Output of a DFT surrogate for real and hypothetical materials

According to ML-r2SCAN+rVV10 with HSE06 band edges, the cubic CdSe(110)/SbI<sub>3</sub>(0001) heterointerface, coincidence cell 2 has a valence band offset E<sub>v</sub>(CdSe) − E<sub>v</sub>(SbI<sub>3</sub>) of 0.29 eV.

At the ML-r2SCAN+rVV10 with HSE06 band edges level, Pnma PbBi2S4(001) on F-43m ZnSe(110) shows a valence band offset E<sub>v</sub>(PbBi<sub>2</sub>S<sub>4</sub>) − E<sub>v</sub>(ZnSe) of -0.38 eV.